{"formula": "Cu5ZnNa3F18", "sg": "I-42m, #121", "xc": "ML-r2SCAN meta-GGA", "optical absorption per unit volume of a small spherical particle in water between 400 and 700 nm [μm²/μm³]": 12}
{"formula": "SnIn4Sb4", "sg": "I4/m, #87", "xc": "ML-r2SCAN meta-GGA", "optical absorption per unit volume of a small spherical particle in water between 400 and 700 nm [μm²/μm³]": 8.5}
{"formula": "SnNiRhYSb", "sg": "Pm, #6", "xc": "ML-r2SCAN meta-GGA", "optical absorption per unit volume of a small spherical particle in water between 400 and 700 nm [μm²/μm³]": 17}
{"formula": "CaLa4Y15", "sg": "P4/mmm", "xc": "ML-r2SCAN meta-GGA", "optical absorption per unit volume of a small spherical particle in water between 400 and 700 nm [μm²/μm³]": 21}
{"formula": "Ti4Hf3V", "sg": "R-3m, #166", "xc": "ML-r2SCAN meta-GGA", "optical absorption per unit volume of a small spherical particle in water between 400 and 700 nm [μm²/μm³]": 14}
{"formula": "VHfGeC", "sg": "P-6m2, #187", "xc": "ML-r2SCAN meta-GGA", "optical absorption per unit volume of a small spherical particle in water between 400 and 700 nm [μm²/μm³]": 14}
{"formula": "Sn2Al2Ba", "sg": "P4/nmm, #129", "xc": "ML-r2SCAN meta-GGA", "optical absorption per unit volume of a small spherical particle in water between 400 and 700 nm [μm²/μm³]": 11}
{"formula": "NbTa2Se6", "sg": "C2/m, #12", "xc": "ML-r²SCAN+rVV10", "optical absorption per unit volume of a small spherical particle in water between 400 and 700 nm [μm²/μm³]": 19}
{"formula": "ordered Ta0.5Nb0.5TiMo2", "sg": "Cm, #8", "xc": "ML-r2SCAN meta-GGA", "optical absorption per unit volume of a small spherical particle in water between 400 and 700 nm [μm²/μm³]": 11}
{"formula": "IrCoTe4", "sg": "P2/m, #10", "xc": "ML-r²SCAN+rVV10", "optical absorption per unit volume of a small spherical particle in water between 400 and 700 nm [μm²/μm³]": 16}
{"formula": "Sc3Zr", "sg": "Pmmn, #59", "xc": "ML-r2SCAN meta-GGA", "optical absorption per unit volume of a small spherical particle in water between 400 and 700 nm [μm²/μm³]": 15}
{"formula": "Sr4Pd3Au", "sg": "Pmm2", "xc": "ML-r2SCAN meta-GGA", "optical absorption per unit volume of a small spherical particle in water between 400 and 700 nm [μm²/μm³]": 24}